Estimates for ideal, clean interfaces

When cubic Laves phase HfMo2(111) grown on trigonal Ti3O(0001) is calculated with surrogate r²SCAN+rVV10, the ideal work of separation (W_sep) is 5.83 J m-2.